Au₂(Te₂O₅)(TeO₃)₂ (C2/c, monoclinic) by ML-r2SCAN + SOC => r2SCAN gap with the coupling 2.0 eV
C₆H₁₀FReO₄ (P-1, triclinic) by ML-r2SCAN + SOC => r2SCAN gap with the coupling 3.3 eV
Be₂Ta₂O₇ (C2/m, monoclinic) by ML-r2SCAN + SOC => r2SCAN gap with the coupling 4.1 eV
Li₄FeRh₃O₈ (R-3m, rhombohedral) by ML-r2SCAN + SOC => r2SCAN gap with the coupling 1.1 eV